Estimated by a model fitted to DFT

At the ML-predicted hybrid DFT (HSE06) level, the F–Pd complex (F_Si–Pd_Si) in Si shows an association energy (positive if bound) for neutral pair from neutral constituents of 2.11 eV.
At the ML-estimated hybrid DFT (HSE06) level, the Mo–Ga complex (Mo_Ga–Gaᵢ) in monoclinic Ga₂O₃ (remark: shallow levels aren't counted) shows an ε(+3/+2) − Ev of 3.36 eV.
According to surrogate DFT (r2SCAN), He migration by the interstitial mechanism in SiC [F-43m] (3C, charge +2) has a migration barrier of 2.05 eV.
At the ML-predicted DFT (r2SCAN) level, Co diffusing interstitially in CdTe (+2 charge state) shows a migration barrier of 0.49 eV.
At the ML-estimated hybrid DFT (HSE06) level, the Be–Nb complex (Be_Ga–Nb_Ga) in GaN (remark: shallow levels aren't counted) shows an ε(+1/0) − Ev of 2.56 eV.
At the estimated hybrid DFT (HSE06) level, the Sc–vacancy complex (Sc_Al–V_O) in θ-Al₂O₃ shows an association energy (positive if bound) for EF = Ev + Eg/2 of 0.29 eV.
At the ML-estimated hybrid DFT (HSE06) level, the P–Na complex (P_O–Naᵢ) in rutile SnO₂ [P4₂/mnm, No. 136] shows an association energy (positive if bound) for (P_O–Naᵢ) (q = +4) formed from P_O (q = +3) + Naᵢ (q = +1) of -0.75 eV.
At the estimated hybrid DFT (HSE06) level, the K–H complex (K_In–Hᵢ) in bixbyite In₂O₃ shows an association energy (positive if bound) for n-type limit, EF = Ec of 1.28 eV.